ML estimates:

| Compound | Space group | Case | Method | Remark | Result |
|---|---|---|---|---|---|
| monoclinic Ag2SnSe3 | Cc, no. 9 | Sn vacancy (V_Sn), in the growth that favours it most | ML-r²SCAN+rVV10 with HSE06 band edges | further charges may be stable | defect formation energy at mid-gap 1.5 eV |
| NbN (10-10) (P-6m2) on top of CoB (001) (Pnma) | - | - | ML-r²SCAN+rVV10 | this method failed a lab check | work per unit area to separate the interface into two free surfaces 3.0 J/m² |
| amorphous Si48Ta34Mg18 oxynitride with 38% N | - | - | ML-r2SCAN | a learned potential made the glass | ΔE_form -2.1 eV/atom |
| orthorhombic BaNa2O4 | Cmmm, no. 65 | - | ML-HSE06+D3 | - | predicted energy gap 3.9 eV |
| ScOCl | Pmmn | Al on Sc's site | ML-HSE06 | further charges may be stable | acceptor ionization energy (0/1-) 5.6 eV |
| tetragonal AgGa3Sb2Te2 | P-4m2, no. 115 | Ag vacancy migration, ion charge: 1, path: the easiest | ML-r²SCAN+rVV10 on a learned potential's paths | - | migration barrier 0.8 eV |
| rhombohedral ZnInSbTe | R3m, no. 160 | - | ML-HSEsol | - | high-frequency dielectric constant ε∞ 10 |
| amorphous B0.58Ta0.34Zr0.08O1.88 | - | - | ML-r²SCAN with HSE06's shift | a learned potential made the glass; this method failed a lab check | predicted optical band gap Eg from the Tauc plot 5.1 eV |
| monoclinic Lu2CrO6 | C2/c, no. 15 | neutral O vacancy (V_O), O-rich | ML-r2SCAN | - | formation energy 2.5 eV |
| tetragonal CuZn2InAs4 | I-42m, no. 121 | - | ML-HSE06 | - | predicted energy gap 0.0 eV |
| rhombohedral Mn7Nb16GaCo6 | R3, no. 146 | - | ML-r2SCAN | - | B0 166 GPa |
| monoclinic W2SeS3 | Pm, no. 6 | Sb-for-W substitution (Sb_W), in the growth that favours it most | ML-r²SCAN+rVV10 with HSE06 band edges | further charges may be stable | defect formation energy at mid-gap 3.1 eV |
| YAuSnS3 | Cmcm | - | ML-r2SCAN | - | conduction-band effective mass 0.4 mₑ |
| Ag3CuS2 | R-3m | (0001) surface, from the bulk band edges | ML-HSE06 | - | IP 6.1 eV |
| (212) tetragonal CaInBi2 surface | P4/mmm, no. 123 | - | ML-r²SCAN+rVV10 | - | E_vac − EF 3.8 eV |
| rhombohedral La8Ta4P3SeS13 | R-3m, no. 166 | - | ML-r²SCAN+rVV10 | - | B0 68 GPa |